Surrogate-model predictions

compound; system; functional; E_bind (Lu(Hf)^{1-} + W(Hf)^{2+} → (Lu(Hf)–W(Hf))^{1+}, positive means attraction) [eV]
ferroelectric orthorhombic HfO2; lutetium–tungsten complex (Lu(Hf)–W(Hf)); surrogate HSE06; 0.47